Estimates, from a fitted model

Columns: ML-estimated refractive index n; ML-estimated thermal conductivity [W m⁻¹ K⁻¹]; ML-estimated band gap [eV]
CaH2CBrO3: 1.70 1.73 4.42
Li2Si3NiO8 [P4332]: 1.69 4.51 4.87
Tl2OCl4: 1.95 0.65 2.63
ZnCr4.94In0.06S8: 3.10 3.31 1.25
Dy2 Ge1 O4 Se1: 2.19 2.13 2.94
Sr16Tc2Sb6O11: 2.60 1.36 1.16
Cl3 H4 N1 Zn1 [P6_3/mmc, #194]: 1.62 1.11 5.83
As2O: 2.78 5.2 1.86
O1 P2 Si2: 2.58 11.2 2.50
Cl3 Rb1 Zn1: 1.61 0.72 6.17
Ca2 Cr3 O12 Rb2: 1.81 1.85 2.41
Be2 Ge1 O21 Ti4 Y6: 2.12 2.60 3.73
F6 Rb2 Ti1: 1.46 1.65 5.92
Al3 Ga1 O11 Rb2 Ti2: 1.76 2.27 4.24
P2 Se8 Zn3: 2.60 1.67 2.23
GdCr3B4Se1.8S10.2: 2.76 2.22 1.58
Ag2CaCl4H4O2 [P42/mnm]: 1.72 0.57 4.08
F4 Mg1 Zn1: 1.43 5.9 9.27
Eu1 Mo1 Se4: 3.11 1.54 0.97
Al3.88Ag0.12CO4: 1.79 10.5 4.81
Br4 Cu1 H4 Na2 O2: 1.74 1.12 2.65
Br1 F4 La1 Sr1: 1.65 1.72 6.86
Ga1 H1 Li1 O5 V1: 1.89 2.82 3.38
Cl3 K1 Mg1: 1.62 1.75 7.95